Note: every value here is a machine-learned estimate of the named method's result; none was calculated or measured. Some random noise has been added.

The value we adopt for the surrogate HSE06 pair binding energy (neutral charge states, negative if unbound) of the As-on-W substitution adjacent to the Fe_W substitutional defect in WS2 (P63/mmc) is about 0.5 eV.
Based on surrogate r2SCAN, the interfacial work of separation for the Au(111)/Mo-ended rhombohedral MoB2-type MoB2(0001) boundary decorated with Cl at 3/4 monolayer coverage (remark: not checked against measurements) is estimated at about 0.0 J/m².
The entry for one vanadium atom in an interstitial position located at the Si(110)/Nb2Se3 boundary (remark: an idealized interface) records the surrogate r2SCAN interfacial dopant segregation energy as about -1.7 eV.
For the Pt (fcc)/Ge(001) interface with one In atom in place of a host Ge atom (remark: an idealized interface), the energy of segregation (dopant at the optimal interface site minus dopant in the semiconductor) at the surrogate r2SCAN level of theory is -0.9 eV.
The entry for the Cr interstitial paired with substitutional P at nearest-neighbour distance in germanium (remark: all defects neutral) records the surrogate HSE06 defect-pair binding energy as 0.9 eV.
Next is the Gd/Si(001) interface with the Cu_i defect (remark: an idealized interface), where surrogate r2SCAN puts the bulk-to-interface transfer energy (dopant energy at the best interface site minus that in the semiconductor) at about -1.42 eV.
When YB6(111) (calcium hexaboride structure) covered first with 2.6e14 atoms/cm² of F and then with Bi(0001) (remark: this method has passed no lab check, and failed one on pairs that react) is treated with surrogate r2SCAN+rVV10, the relaxed work of separation is 0.4 J/m2.
For Pt at a site normally held by Ge in the first coordination shell of an interstitial Sc atom in SiGe, ordered as zinc blende (the real alloy is random), the surrogate HSE06 binding energy (drop in energy from two distant neutral defects to one neutral pair) is 1.9 eV.
If surrogate HSE06 is used for zinc-blende ZnTe containing one Pd atom in an interstitial position and substitutional Sb on the Te site as nearest neighbours, the resulting pair binding energy (energy of the isolated neutral defects minus that of the neutral pair) is 1.5 eV.
The surrogate HSE06 number for the binding energy (cost of moving the two defects far apart, all species neutral) of a pair of adjacent defects in Ge (Fd-3m) comprising the Pt_Ge substitutional defect and Pt on the Ge sublattice is about 0.05 eV.
For reference, the surrogate r2SCAN relaxed interfacial work of separation for Rh(111) on Ti-ended Ti3SiC2(0001) (312 MAX structure) with 0.89 ML of F between them (remark: not checked against measurements) is 0.2 J/m².
Entry for Yb3Si5 on Ge(001) with P on a host lattice site at the interface (remark: an idealized interface): surrogate r2SCAN dopant segregation energy (positive if the dopant prefers the semiconductor interior to every interface site) = -0.8 eV.
In the surrogate r2SCAN description of HfGe on Si(110) with one As atom in place of a host Si atom at the interface (remark: an idealized interface), the segregation energy is about -0.9 eV.
